Estimates for ideal, clean interfaces

With ML-r2SCAN+rVV10, we obtain for P42/nmc HfO2(101) covered by P21/c PrCuS2(001) an interfacial work of separation of 0.96 J/m^2.
With ML-r2SCAN+rVV10, we obtain for rhombohedral Ba$_{2}$PCl(10$\bar{1}$4) with a cubic TiC(100) overlayer (remark: this method failed a lab check: work of separation) an interfacial work of separation of 0.76 J/m^2.
Calculations on zircon-type ZrSiO$_{4}$(110) with a body-centered cubic Nb(110) overlayer with ML-r2SCAN+rVV10 (remark: this method failed a lab check: work of separation) yield an interfacial work of separation of 1.72 J/m^2.
Calculations on tetragonal PbTiO$_{3}$(100) with a hexagonal HfB$_{2}$(10$\bar{1}$1) overlayer with ML-r2SCAN+rVV10 (remark: this method failed a lab check: work of separation) yield an interfacial work of separation of 2.04 J/m^2.
With ML-r2SCAN+rVV10, we obtain for wolframite-type InNbO$_{4}$(010) with a tetragonal Ni$_{2}$B(110) overlayer (remark: this method failed a lab check: work of separation) an interfacial work of separation of 1.87 J/m^2.
Calculations on Pm-3m YB6(110) on Pnma CaZrO3(001) with ML-r2SCAN+rVV10 (remark: this method failed a lab check: work of separation) yield an interfacial work of separation of 2.03 J/m^2.
Calculations on cubic NbC(100) with a hexagonal Co(10$\bar{1}$1) overlayer with ML-r2SCAN+rVV10 yield an interfacial work of separation of 3.27 J/m^2.
With ML-r2SCAN+rVV10, we obtain for B2 TmTl(111) with a trigonal Ta$_{2}$C(0001) overlayer an interfacial work of separation of 3.1 J/m^2.
With ML-r2SCAN+rVV10, we obtain for hexagonal LaGa$_{2}$(10$\bar{1}$1) with an orthorhombic ZrPtGe(100) overlayer an interfacial work of separation of 2.45 J/m^2.
With ML-r2SCAN+rVV10, we obtain for B2 LiTl(110) with a tetragonal WB(001) overlayer an interfacial work of separation of 1.99 J/m^2.
With ML-r2SCAN+rVV10, we obtain for Fm-3m Pt(110) on Fd-3m LuRh2(110) an interfacial work of separation of 4.44 J/m^2.
With ML-r2SCAN+rVV10, we obtain for Fm-3m Au(111) on Cmcm Hf3AlN(021) an interfacial work of separation of 3.91 J/m^2.
With ML-r2SCAN+rVV10, we obtain for Im-3m Ta(110) on Fm-3m Rh2P(111) an interfacial work of separation of 4.1 J/m^2.
Calculations on tetragonal Mo$_{3}$B$_{2}$(201) with a tetragonal Y$_{2}$BiO$_{2}$(103) overlayer with ML-r2SCAN+rVV10 yield an interfacial work of separation of 1.98 J/m^2.
Calculations on cubic MgAg(110) with a hexagonal PtSb(10$\bar{1}$0) overlayer with ML-r2SCAN+rVV10 yield an interfacial work of separation of 1.62 J/m^2.
Calculations on Fm-3m LaTe(100) on I-42d CuBS2(101) with ML-r2SCAN+rVV10 (remark: this method failed a lab check: work of separation) yield an interfacial work of separation of 1.3 J/m^2.
With ML-r2SCAN+rVV10, we obtain for P42/mnm MgF2(110) on I-42d AgAlSe2(110) an interfacial work of separation of 0.37 J/m^2.
Calculations on monoclinic Ni$_{3}$Sn$_{4}$(100) with a tetragonal CoPt(001) overlayer with ML-r2SCAN+rVV10 yield an interfacial work of separation of 3.33 J/m^2.
Calculations on Fm-3m HfB12(100) on Fm-3m Cu(111) with ML-r2SCAN+rVV10 yield an interfacial work of separation of 3.35 J/m^2.
Calculations on 3C-Ag(100) with a tetragonal WSi$_{2}$(101) overlayer with ML-r2SCAN+rVV10 yield an interfacial work of separation of 2.31 J/m^2.
Calculations on cubic PbS(110) with a β-SiB$_{3}$(010) overlayer with ML-r2SCAN+rVV10 yield an interfacial work of separation of 2.21 J/m^2.
Calculations on 3C-Ag(110) with a tetragonal CuAu(101) overlayer with ML-r2SCAN+rVV10 yield an interfacial work of separation of 2.2 J/m^2.
Calculations on orthorhombic AlInN$_{2}$(100) [wurtzite (11-20)] with a cubic TmAu(100) overlayer with ML-r2SCAN+rVV10 (remark: this method failed a lab check: work of separation) yield an interfacial work of separation of 3.05 J/m^2.
With ML-r2SCAN+rVV10, we obtain for wurtzite-stannite Cu$_{2}$HgSiSe$_{4}$(010) with a trigonal SnSe$_{2}$(0001) overlayer an interfacial work of separation of 0.3 J/m^2.
Calculations on hexagonal MoP(10$\bar{1}$1) with a cubic ScAs(100) overlayer with ML-r2SCAN+rVV10 yield an interfacial work of separation of 2.01 J/m^2.
With ML-r2SCAN+rVV10, we obtain for cubic YH$_{2}$(111) with a hexagonal Tb(10$\bar{1}$1) overlayer an interfacial work of separation of 1.8 J/m^2.
Calculations on cubic ScPtSb(110) with a hexagonal BeO(11$\bar{2}$0) overlayer with ML-r2SCAN+rVV10 yield an interfacial work of separation of 0.5 J/m^2.
With ML-r2SCAN+rVV10, we obtain for the Pt(111)/B-terminated Mo$_{2}$B(001) interface (remark: this method has passed no lab check, and failed one on pairs that react) an interfacial work of separation of 4.65 J/m^2.
With ML-r2SCAN+rVV10, we obtain for tetragonal BiOF(001) with a tetragonal AgIn$_{5}$Se$_{8}$(001) overlayer an interfacial work of separation of 0.28 J/m^2.
With ML-r2SCAN+rVV10, we obtain for Fd-3m Bi2Ru2O7(100) on P-3m1 Rb2PtC2(10-10) (remark: this method failed a lab check: work of separation) an interfacial work of separation of 1.41 J/m^2.
Calculations on monoclinic SrGeO$_{3}$(10$\bar{1}$) with a cubic V$_{3}$Sn(100) overlayer with ML-r2SCAN+rVV10 (remark: this method failed a lab check: work of separation) yield an interfacial work of separation of 1.49 J/m^2.
With ML-r2SCAN+rVV10, we obtain for layered hexagonal MgMoN$_{2}$(0001) with an α-Tl(0001) overlayer (remark: this method failed a lab check: work of separation) an interfacial work of separation of 1.48 J/m^2.